Machine-learning estimates, not calculations

When monoclinic Nb$_2$Se(100) covered by cubic FeCo(110) is calculated with ML-estimated r2SCAN+rVV10, the work of separation is 2.97 J/m².
When I4/mcm Fe2B(101) on Pmc21 AlGaN2(010) [wurtzite (10-10)] is calculated with ML-estimated r2SCAN+rVV10 (remark: this method failed a lab check: work of separation), the work of separation is 2.35 J/m².
We ran ML-estimated r2SCAN+rVV10 on B2 ErMg(110) covered by trigonal Ti$_6$O(10-10) and found that its work of separation is 2.77 J/m².
When P-3m1 Zr5Te6(11-20) on R-3m RbSmS2(0001) is calculated with ML-estimated r2SCAN+rVV10 (remark: this method failed a lab check: work of separation), the work of separation is 0.34 J/m².
When tetragonal SrS$_2$(100) covered by monoclinic BiVO$_4$(110) is calculated with ML-estimated r2SCAN+rVV10, the work of separation is 0.93 J/m².
We ran ML-estimated r2SCAN+rVV10 on trigonal PtS$_2$(0001) covered by orthorhombic Fe$_3$Al$_2$Si$_4$(001) (remark: this method failed a lab check: work of separation) and found that its work of separation is 1.9 J/m².
When orthorhombic SrSi$_6$N$_8$(110) covered by fcc Pt(110) is calculated with ML-estimated r2SCAN+rVV10 (remark: this method failed a lab check: work of separation), the work of separation is 3.35 J/m².
We ran ML-estimated r2SCAN+rVV10 on P6/mmm ThIr5(0001) on C2/m TaSb2(001) and found that its work of separation is 4.82 J/m².